# A fitted model's guesses for possibly hypothetical materials

hexagonal Zr15Ta6Al3Co2C5 in #186 was studied in ML-r²SCAN, where its electrical resistivity at 300 K equals 162 micro-ohm cm.
Within ML-PBEsol+SOC, YbLa2 in P63/mmc is found to have an electrical resistivity at 300 K of 89 micro-ohm cm.
hexagonal intermetallic NaHg8 in #191 was studied in ML-PBEsol+SOC, where its electrical resistivity at 300 K equals 40.8 micro-ohm cm.
Within ML-PBEsol+SOC, tetragonal intermetallic RhY in #123 is found to have an electrical resistivity at 300 K of 8.4 micro-ohm cm.
orthorhombic intermetallic ScCr7Co2Ni14 in #71 was studied in ML-r²SCAN, where its electrical resistivity at 300 K equals 62 micro-ohm cm.
Within ML-r²SCAN, orthorhombic titanium iridium osmium phosphide Ti3Ir2OsP3 in #38 is found to have an electrical resistivity at 300 K of 174 micro-ohm cm.
Within ML-r²SCAN, Sc2NH2 in P-3m1 is found to have an electrical resistivity at 300 K of 17.7 micro-ohm cm.
LuCo2Si2 in I4/mmm was studied in ML-r²SCAN, where its electrical resistivity at 300 K equals 12.2 micro-ohm cm.
Within ML-PBEsol, Nb5N6 in P63/mcm is found to have an electrical resistivity at 300 K of 130 micro-ohm cm.
W3SiN5 in P-3 was studied in ML-r²SCAN, where its electrical resistivity at 300 K equals 54 micro-ohm cm.
Within ML-PBEsol+SOC, tetragonal niobium selenide Nb2Se in #129 is found to have an electrical resistivity at 300 K of 122 micro-ohm cm.
hexagonal intermetallic NdMgGa in #189 was studied in ML-r²SCAN, where its electrical resistivity at 300 K equals 65 micro-ohm cm.
rhombohedral potassium niobium selenide KNbSe3 in #160 was studied in ML-r²SCAN, where its electrical resistivity at 300 K equals 122 micro-ohm cm.
Sr3AlSi2Se in I41/acd was studied in ML-r²SCAN, where its electrical resistivity at 300 K equals 97 micro-ohm cm.
monoclinic molybdenum aluminum boride Mo3Al4B2 in #13 was studied in ML-PBEsol+SOC, where its electrical resistivity at 300 K equals 45.2 micro-ohm cm.
Within ML-r²SCAN, rhombohedral Zr2PSe2 in #166 is found to have an electrical resistivity at 300 K of 66 micro-ohm cm.
monoclinic BaSc2In4Ni5Ir in #12 was studied in ML-r²SCAN, where its electrical resistivity at 300 K equals 36.7 micro-ohm cm.
orthorhombic thorium tungsten silicide ThWSi2 in #62 was studied in ML-r²SCAN, where its electrical resistivity at 300 K equals 64 micro-ohm cm.
monoclinic tantalum aluminum carbide Ta4Al2C in #12 was studied in ML-r²SCAN, where its electrical resistivity at 300 K equals 25.2 micro-ohm cm.
rhombohedral magnesium hafnium nitride Mg2HfN2 in #166 was studied in ML-r²SCAN, where its electrical resistivity at 300 K equals 16.6 micro-ohm cm.
tetragonal intermetallic V5GaAl2 in #139 was studied in ML-r²SCAN, where its electrical resistivity at 300 K equals 50 micro-ohm cm.
Within ML-r²SCAN, rhombohedral intermetallic NaZn in #166 is found to have an electrical resistivity at 300 K of 16.2 micro-ohm cm.
Within ML-r²SCAN, trigonal Re3CN in #164 is found to have an electrical resistivity at 300 K of 14.2 micro-ohm cm.
hexagonal intermetallic CeCdSn in #194 was studied in ML-PBEsol, where its electrical resistivity at 300 K equals 69 micro-ohm cm.